{"formula": "glassy HfO2-B2O3 (molar ratio 81:19)", "xc": "ML-r2SCAN+rVV10", "remark": "a learned potential made the glass", "elastic modulus [GPa]": 123}
{"formula": "LaCo3Cr4O12(321) slab", "sg": "Im-3, cubic", "case": "from the bulk band edges", "xc": "ML-DFT-HSE06", "IP [eV]": 6.26}
{"formula": "ZnGaNi2Pd4", "sg": "F-43m, cubic", "xc": "ML-DFT-r2SCAN", "shear modulus μ [GPa]": 49}
{"formula": "amorphous SiO2/HfO2 with a mixed-oxide dipole layer (50% Li, 50% Y)", "xc": "ML-DFT-r2SCAN", "remark": "a learned potential made the glass; this method failed a lab check; the HfO2 is largely crystalline", "Vth change [V]": -0.668}
{"formula": "Nb2AlC/CdZnTe2(110) metal-semiconductor junction", "xc": "ML-DFT-r2SCAN", "interface energy E_int [J m⁻²]": 0.67}
{"formula": "HfPt6In(001) slab", "sg": "P4/mmm, tetragonal", "xc": "ML-RPBE", "DFT-RPBE adsorption energy E_ads of N [eV]": 0.82}
{"formula": "Gd2ZnIn(110) slab", "sg": "Fm-3m, cubic", "xc": "ML-RPBE", "ΔE_ads(CO) at the RPBE level [eV]": -1.20}
{"formula": "Hf2TiO6", "sg": "P4_2/mnm, tetragonal", "xc": "ML-r2SCANh", "remark": "without LO-TO splitting", "top zone-centre optical mode [cm-1]": 820}